Within ML-HSE, K3Ta(Te2)4 (#121) is found to have a sub-bandgap reflectance of 0.211.